{"compound": "PtMnC2", "space_group": "R3m, No. 160", "method": "ML-r2SCAN", "rigidity modulus [GPa]": 97}
{"compound": "LaHf2Ta4N7", "space_group": "Immm", "method": "ML-r2SCAN", "rigidity modulus [GPa]": 155}
{"compound": "Ta3Sc4C7", "space_group": "R-3m, No. 166", "method": "ML-r²SCAN+D4", "rigidity modulus [GPa]": 169}
{"compound": "YAl(BiO3)2", "space_group": "C2", "method": "ML-r²SCAN+rVV10", "rigidity modulus [GPa]": 37.9}
{"compound": "Ru2SiB2", "space_group": "Cmmm", "method": "ML-r2SCAN", "rigidity modulus [GPa]": 102}
{"compound": "AuY3", "space_group": "P63/mmc, No. 194", "method": "ML-r2SCAN", "rigidity modulus [GPa]": 22.3}
{"compound": "FeV2Li2P2O12", "space_group": "P31c, No. 159", "method": "ML-r²SCAN+U", "rigidity modulus [GPa]": 58}
{"compound": "CuAs2O6", "space_group": "C2/m", "method": "ML-r2SCAN", "rigidity modulus [GPa]": 69}
{"compound": "MgScGe", "space_group": "I4/mmm, No. 139", "method": "ML-r2SCAN", "rigidity modulus [GPa]": 56}
{"compound": "Sc2SrF8", "space_group": "C2/m, No. 12", "method": "ML-r2SCAN", "rigidity modulus [GPa]": 43.9}
{"compound": "P2SiO4", "space_group": "P1", "method": "ML-r²SCAN+U", "rigidity modulus [GPa]": 14.9}
{"compound": "Ag7Sr3Ba11As11", "space_group": "P32, No. 145", "method": "ML-r²SCAN+rVV10", "rigidity modulus [GPa]": 25.1}
{"compound": "HfSc5Sb6", "space_group": "I-42m, No. 121", "method": "ML-r²SCAN+rVV10", "rigidity modulus [GPa]": 42.3}
{"compound": "W4KO12", "space_group": "Im-3m, No. 229", "method": "ML-r2SCAN", "rigidity modulus [GPa]": 149}
{"compound": "Pa3Bi2RbCs2O12", "space_group": "Cm, No. 8", "method": "ML-r²SCAN+rVV10", "rigidity modulus [GPa]": 33.0}
{"compound": "AgGaSn2P4", "space_group": "I-42m", "method": "ML-r²SCAN+rVV10", "rigidity modulus [GPa]": 35.6}
{"compound": "C8H6Cl2O2", "space_group": "P-1, No. 2", "method": "ML-r²SCAN+rVV10", "rigidity modulus [GPa]": 6.2}
{"compound": "Ni4Sc5S", "space_group": "I4/m, No. 87", "method": "ML-r²SCAN+rVV10", "rigidity modulus [GPa]": 42.6}
{"compound": "Ti3RhN", "space_group": "Imma", "method": "ML-r2SCAN", "rigidity modulus [GPa]": 89}
{"compound": "ZnNi2Ta", "space_group": "I4/mmm, No. 139", "method": "ML-r2SCAN", "rigidity modulus [GPa]": 65}
{"compound": "TiMn7P6Os4O36", "space_group": "C2, No. 5", "method": "ML-r²SCAN+U", "rigidity modulus [GPa]": 52}
{"compound": "Rh2Zr3LiN", "space_group": "Fd-3m, No. 227", "method": "ML-r2SCAN", "rigidity modulus [GPa]": 68}
{"compound": "Ta2BaO6", "space_group": "Pnma, No. 62", "method": "ML-r2SCAN", "rigidity modulus [GPa]": 70}
{"compound": "CuH4Sb2O4", "space_group": "Pbca, No. 61", "method": "ML-r²SCAN+rVV10", "rigidity modulus [GPa]": 15.1}